Predictions of a model fitted to DFT for known or invented materials (not calculations).

a-Si<sub>0.83</sub>Al<sub>0.17</sub>O<sub>1.018</sub>N<sub>0.598</sub> by ML-r2SCAN+rVV10 (remark: a learned potential made the glass) → Young's modulus 142 GPa
amorphous 44Ga<sub>2</sub>O<sub>3</sub>-40Al<sub>2</sub>O<sub>3</sub>-16P<sub>2</sub>O<sub>5</sub> (mol%) by ML-r2SCAN+rVV10 (remark: a learned potential made the glass) → density 3.82 g/cm³
PtTe/1L-GaSe junction by ML-r2SCAN+rVV10 with HSE06 band edges (remark: this method failed a lab check) → electron barrier 1.36 eV
β-Ga<sub>0.75</sub>Al<sub>1.25</sub>O<sub>3</sub>/β-AlInO<sub>3</sub> heterojunction, strained to β-Al<sub>0.25</sub>Ga<sub>1.75</sub>O<sub>3</sub> (001) by an ML model of a dielectric-dependent hybrid + SOC (remark: this method failed a lab check) → hole barrier from the first layer into the second -0.41 eV
CePrF6 (space group P321) by ML-r²SCAN (remark: 4f levels left out) → predicted band gap 1.28 eV
Hf7Mo(P2O7)8 (space group P1) by ML-r²SCAN (remark: without LO-TO splitting) → highest zone-center phonon frequency 1312 cm-1
Cs<sub>2</sub>Al<sub>2</sub>Te<sub>3</sub>S (space group R-3m, No. 166), barium-for-cesium substitution by ML-r2SCAN+rVV10 with HSE06 band edges (remark: further charges may be stable) → transition level above valence band (+1/0) 2.60 eV
Mo<sub>5</sub>Si<sub>3</sub>(110) (I4/mcm)/BaMg<sub>2</sub>Sb<sub>2</sub>(0001) (P-3m1) interface by ML-r2SCAN+rVV10 with HSE06 band edges (remark: this method failed a lab check) → electron barrier 0.33 eV
CuAu(101)/NaF(110) (rock salt type) by ML-r2SCAN+rVV10 with HSE06 band edges → electron barrier 3.90 eV
a-Ge<sub>34</sub>As<sub>18</sub>Sb<sub>19</sub>Se<sub>29</sub> by ML-r2SCAN+rVV10 (remark: a learned potential made the glass) → Young's modulus 34.0 GPa
Ir(111) on Ti-ended Ti2SC(0001) (211 MAX structure) by ML-r2SCAN+rVV10 (remark: this method failed a lab check) → work of separation 6.02 J/m²
amorphous Ge53Sn13Te29Se5 by ML-r2SCAN with HSE06's shift (remark: a learned potential made the glass; this method failed a lab check) → predicted Tauc gap 0.30 eV
Co14Al (space group P42/mnm) by ML-r²SCAN → shear modulus 76 GPa
amorphous Ti56Ni29Al15 oxide by ML-r2SCAN+rVV10 (remark: a learned potential made the glass) → formation energy -2.94 eV/atom
Sc6Ag4PtRh (space group P-6) by ML-r²SCAN → formation energy -0.56 eV/atom
CeMoO<sub>4</sub> (space group P2<sub>1</sub>/c, No. 14) by ML-r²SCAN → mean electron effective mass 5.3 m_e
Ac(110) (Fm-3m)/LaRhO<sub>3</sub>(001) (Pnma) interface by ML-r2SCAN+rVV10 with HSE06 band edges (remark: this method failed a lab check) → electron barrier 0.84 eV
Ti<sub>5</sub>Rh<sub>6</sub>Al (space group Immm, No. 71) by ML-r²SCAN → bulk modulus 207 GPa
MgPd<sub>6</sub>Au<sub>2</sub> (space group C2/m, No. 12) by ML-HSE06 → predicted band gap 0.00 eV
Ni<sub>6</sub>Fe<sub>2</sub>O<sub>9</sub> (space group P-31m, No. 162) by ML-r2SCAN+U → hole mass 2.38 m_e
MgNi<sub>2</sub>Sn<sub>2</sub>(100) surface (space group Pmmn, No. 59) by ML-r²SCAN → work function 4.37 eV
CaZn<sub>2</sub>Sb<sub>2</sub>(11-20) surface (space group P-3m1, No. 164), from the bulk band edges by ML-HSE06 → ionization energy 4.04 eV
AgInTe2 (space group Pna21), neutral Ag vacancy, Ag-rich by ML-r²SCAN → formation energy 0.52 eV
amorphous 80La<sub>2</sub>O<sub>3</sub>-20P<sub>2</sub>O<sub>5</sub> (mol%) by ML-r²SCAN (remark: a learned potential made the glass) → static dielectric constant 21.3
ZnI<sub>2</sub> bilayer by ML-r2SCAN+rVV10 (remark: this method failed a lab check) → work of separation 0.189 J/m²
CuZn(110)/TiC(001) (rock salt type) by ML-r2SCAN+rVV10 (remark: this method failed a lab check) → work of separation 2.17 J/m²
Pt<sub>2</sub>Be(111) surface (space group P4/mmm, No. 123) by ML-RPBE → adsorption energy of H by RPBE -0.36 eV
La<sub>6</sub>V<sub>2</sub>PS<sub>3</sub> (space group C2/m, No. 12), V/La site exchange, charge: 0 by ML-r2SCAN+rVV10 → energy to exchange two nearby atoms 3.33 eV
Si0.25Ge0.75/Si0.78125Ge0.21875 on Si0.5Ge0.5(001) by ML-HSE06 + SOC (remark: this method failed a lab check) → hole barrier from the first layer into the second 0.42 eV
KSr2Ta3O10 (space group P4/mmm) by ML-HSE06 → electronic permittivity 3.72
N<sub>2</sub>Te<sub>3</sub> (space group Ia-3, No. 206) by ML-r2SCAN+D4 → formation energy 0.26 eV/atom
CaSeN (space group P42/mmc) by ML-r²SCAN → phonon-limited resistivity at 300 K 25.0 μΩ cm